Predictions of a model fitted to DFT for known or invented materials (not simulated directly):

Task: estimate the ML-hybrid DFT (HSE06) result for orthorhombic K2LiSnBi2 in No. 72.
Answer: predicted band gap 0.0 eV

Q: What does ML-hybrid DFT (HSE06) give for orthorhombic Pd2HfO6 in No. 31?
A: The predicted band gap is 1.8 eV.

Task: estimate the ML-hybrid DFT (HSE06) result for monoclinic Ba2PbIrO6 in No. 4.
Answer: predicted band gap 1.2 eV

Q: What does ML-G0W0 with spin-orbit coupling give for orthorhombic Mg3Ru4Se4S4Cl6 in No. 31?
A: The predicted band gap is 1.7 eV.